Surrogate-model predictions

ML-predicted HSE06 hybrid DFT predicts that Ta on Hf's site next to W on Hf's site in monoclinic HfO2 (space group P21/c) has an Eb (positive if bound) for Ta_Hf^+ + W_Hf^2+ -> (Ta_Hf–W_Hf)^3+ of -0.27 eV. ML-estimated r2SCAN meta-GGA predicts that Zr-vacancy-assisted migration of Zr-site Nb in zirconium dioxide (ZrO2) (space group P42/nmc) (tetragonal, triply negative) has a migration barrier of 3.38 eV. ML-HSE06 hybrid DFT predicts that a vacancy of Al next to interstitial O in α-Al2O3 (space group R-3c) has an Eb (positive if bound) for V_Al^3- + O_i^0 -> (V_Al–O_i)^3- of 0.81 eV. ML-predicted HSE06 hybrid DFT gives a defect pair of interstitial H and a Mn substitutional on C in 3C-silicon carbide (space group F-43m) (remark: shallow levels aren't counted) a trap depth Ec − Et (0/-) of 0.19 eV. ML-estimated HSE06 hybrid DFT gives a defect pair of interstitial Ni and a Sc substitutional on Mg in rock-salt magnesium oxide an Eb (positive if bound) for neutral defects of 0.47 eV. estimated HSE06 hybrid DFT predicts that a defect pair of a Sb substitutional on Si and a P substitutional on Si in sinoite (disilicon dinitride oxide) has an Eb (positive if bound) for neutral defects of 3.26 eV. surrogate HSE06 hybrid DFT gives a defect pair of a Cl substitutional on N and a C substitutional on N in hexagonal gallium nitride an Eb (positive if bound) for C_N^- + Cl_N^2+ -> (C_N–Cl_N)^+ of 1 eV. ML-estimated HSE06 hybrid DFT predicts that a defect pair of the Sn vacancy and a Mg substitutional on Sn in romarchite (tin monoxide) has an Eb (positive if bound) for Mg_Sn^0 + V_Sn^2- + 2 h⁺ -> (Mg_Sn–V_Sn)^0 of 0.44 eV. estimated HSE06 hybrid DFT gives a defect pair of interstitial N and the Be vacancy in wurtzite beryllium oxide (remark: shallow levels aren't counted) a trap level Et − Ev (3+/2+) of 0.14 eV. surrogate HSE06 hybrid DFT predicts that Pd migration by the vacancy mechanism in Si (space group Fd-3m) (diamond-cubic, on Si's site, paired with a vacancy of Si, charge 0) has a migration barrier of 1.25 eV. estimated HSE06 hybrid DFT predicts that a defect pair of interstitial N and a Si substitutional on Ga in zinc-blende gallium arsenide has an Eb (positive if bound) for Si_Ga^+ + N_i^- -> (Si_Ga–N_i)^0 of 0.96 eV. ML-predicted HSE06 hybrid DFT predicts that a defect pair of the N vacancy and an In substitutional on Si in β-silicon nitride has an Eb (positive if bound) for In_Si^- + V_N^+ -> (In_Si–V_N)^0 of 2.36 eV.